Estimated by a model fitted to DFT

* HfO2 (Pca21), As atom occupying an O site next to Mg substituting for Hf: surrogate HSE06 (remark: shallow levels aren't counted) (-2/-3) level measured from the valence band maximum 3.16 eV
* monoclinic ZrO2, Al_Zr substitutional defect as a nearest neighbour of the Mn_i defect: ML-HSE06 (remark: shallow levels aren't counted) -1/-2 ionization level above the VBM 4.92 eV
* β-Ga2O3, Nb_Ga-F_i pair: ML-HSE06 (remark: shallow levels aren't counted) ε(0/-1) referenced to the valence band edge 3.95 eV
* crystalline InGaZnO4, with Ga and Zn ordered in rows, Ga substituting for Zn adjacent to one Mn atom in an interstitial position: ML-estimated HSE06 (remark: shallow levels aren't counted) ε(+4/+3) − E_V 0.54 eV
* c-Si, interstitial N paired with a Na interstitial: ML-HSE06 (remark: shallow levels aren't counted) transition level for +1/0 relative to the VBM 0.26 eV
* HfZrO4 (Pc), 1NN complex of Fe on the Zr sublattice with the Zn-on-Zr substitution, an ordered alloy: ML-predicted HSE06 (remark: shallow levels aren't counted) transition level above valence band (-2/-3) 1.68 eV
* 3C-SiC (F-43m), Al on Si's site next to interstitial N: estimated HSE06 (remark: shallow levels aren't counted) 0/-1 level, VBM-referenced 1.77 eV
* θ-Al2O3, complex of Hf replacing an Al atom and W on the Al site: ML-HSE06 (remark: shallow levels aren't counted) ε(0/-1) above the valence band maximum 5.55 eV
* rutile TiO2 (P42/mnm), substitutional Be on the Ti site immediately neighbouring Ti at an interstitial site: surrogate HSE06 (remark: shallow levels aren't counted) position of the +2/+1 level above the VBM 2.84 eV
* wurtzite ZnO, N_O-Cu_i complex: ML-predicted HSE06 (remark: shallow levels aren't counted) ε(+1/0) above the valence band maximum 1.39 eV
* diamond, hydrogen at a carbon site next to a C_i interstitial: ML-HSE06 (remark: shallow levels aren't counted) +1/0 charge-state transition energy above the VBM 1.29 eV
* rutile SnO2, C atom at an interstitial site paired with a Li interstitial: ML-estimated HSE06 (remark: shallow levels aren't counted) position of the +5/+3 level above the VBM 1.36 eV